Estimates for ideal, clean interfaces

| Formula | Method | Remark | Result |
|---|---|---|---|
| P4/nmm ZrSiSe(001) on P4/mmm TiAlN2(001) [rock salt (100)] | ML-estimated r2SCAN+rVV10 | - | separation work 1.19 J/m^2 |
| film of orthorhombic Pd3Te2(110) on NiAs-type rhodium monotelluride (10-11) | ML-estimated r2SCAN+rVV10 | - | separation work 1.74 J/m^2 |
| titanium aluminide (101) on top of lead fluoride (111) | ML-estimated r2SCAN+rVV10 | this method failed a lab check: a work of adhesion's change between two substrates | ideal work of separation (W_sep) 1.32 J/m^2 |
| Pm-3m RbHgF3(110) on F-43m GaN(110) | ML-estimated r2SCAN+rVV10 | - | separation work 2.23 J/m^2 |
| film of tetragonal tin(110) on cubic rubidium fluoride (100) | ML-estimated r2SCAN+rVV10 | this method failed a lab check: work of separation | separation work 0.26 J/m^2 |
| film of tetragonal Nb4O5(100) on orthorhombic chromium sulfide bromide (001) | ML-estimated r2SCAN+rVV10 | this method failed a lab check: work of separation | separation work 0.57 J/m^2 |
| titanium(0001) on top of Sr-terminated strontium stannate (010) | ML-estimated r2SCAN+rVV10 | this method failed a lab check: a work of adhesion's change between two substrates | ideal work of separation (W_sep) 1.84 J/m^2 |
| film of orthorhombic hafnium disilicide (021) on perovskite gadolinium scandate (100) | ML-estimated r2SCAN+rVV10 | this method failed a lab check: work of separation | separation work 1.34 J/m^2 |
| film of rhombohedral Ba3As2O8(0001) on cubic cesium fluoride (100) | ML-estimated r2SCAN+rVV10 | - | separation work 0.46 J/m^2 |
| P21/c La2SiO5(100) on Fm-3m BaS(100) | ML-estimated r2SCAN+rVV10 | - | separation work 0.65 J/m^2 |
| sodium(110) on top of sodium fluoride (110) | ML-estimated r2SCAN+rVV10 | this method failed a lab check: a work of adhesion's change between two substrates | ideal work of separation (W_sep) 0.42 J/m^2 |
| Pm-3m SrHg(110) on Pnnm RuAs2(010) | ML-estimated r2SCAN+rVV10 | this method failed a lab check: work of separation | separation work 1.68 J/m^2 |
| Pmn21 WTe2(001) on Fm-3m LaSe(100) | ML-estimated r2SCAN+rVV10 | - | separation work 0.98 J/m^2 |
| Pb(111) on Ta-ended TaN(10−12) (tungsten carbide structure) | ML-estimated r2SCAN+rVV10 | this method has passed no lab check, and failed one on pairs that react | ideal work of separation (W_sep) 2.49 J/m^2 |
| film of cubic Ta3Al2C(110) on cubic yttrium dititanate (110) | ML-estimated r2SCAN+rVV10 | this method failed a lab check: work of separation | separation work 1.91 J/m^2 |
| Fm-3m CaO(100) on F-43m LiZnN(110) | ML-estimated r2SCAN+rVV10 | - | separation work 1.41 J/m^2 |
| film of α-Ga(111) on fcc gold(110) | ML-estimated r2SCAN+rVV10 | - | separation work 2.2 J/m^2 |
| film of orthorhombic Nb2B3(010) on monoclinic scandium tantalate (010) | ML-estimated r2SCAN+rVV10 | this method failed a lab check: work of separation | separation work 1.85 J/m^2 |
| film of orthorhombic scandium monosilicide (010) on orthorhombic tantalum(V) nitride (001) | ML-estimated r2SCAN+rVV10 | this method failed a lab check: work of separation | separation work 2.5 J/m^2 |
| film of cubic CoGa(110) on cubic barium stannate (100) | ML-estimated r2SCAN+rVV10 | this method failed a lab check: work of separation | separation work 1.81 J/m^2 |
| Im-3m V(100) on Fd-3m LaRh2(111) | ML-estimated r2SCAN+rVV10 | - | separation work 3.34 J/m^2 |
| Fm-3m Rb2O(110) on F-43m CuBr(110) | ML-estimated r2SCAN+rVV10 | - | separation work 0.55 J/m^2 |
| I4/mmm ZrH2(112) on Fm-3m Co2FeAl(110) | ML-estimated r2SCAN+rVV10 | - | separation work 2.76 J/m^2 |
| CuZn(110) on top of pentatitanium trisilicide (10−10) | ML-estimated r2SCAN+rVV10 | this method has passed no lab check, and failed one on pairs that react | ideal work of separation (W_sep) 3.48 J/m^2 |
| film of orthorhombic LaRh(010) on orthorhombic ZrPtGe(001) | ML-estimated r2SCAN+rVV10 | - | separation work 2.53 J/m^2 |
| Pbca ZnSb(100) on Pnma Na2S5(011) | ML-estimated r2SCAN+rVV10 | - | separation work 0.23 J/m^2 |
| film of rhombohedral LaCuO3(01-12) on cubic Ba3SnO(100) | ML-estimated r2SCAN+rVV10 | - | separation work 4.28 J/m^2 |
| film of bcc vanadium(110) on tetragonal pentatungsten trisilicide (101) | ML-estimated r2SCAN+rVV10 | - | separation work 5.12 J/m^2 |
| film of tetragonal calcium peroxide (001) on α-Mg3Sb2(0001) | ML-estimated r2SCAN+rVV10 | - | separation work 2.21 J/m^2 |
| P21/c LaTaO4(001) on Pnnm OsSb2(110) | ML-estimated r2SCAN+rVV10 | - | separation work 0.61 J/m^2 |
| film of cubic TiIr3(111) on rhombohedral neodymium aluminate (0001) | ML-estimated r2SCAN+rVV10 | this method failed a lab check: work of separation | separation work 1.65 J/m^2 |
| P6/mmm MgB2(10-11) on Fd-3m YRh2(111) | ML-estimated r2SCAN+rVV10 | - | separation work 3.13 J/m^2 |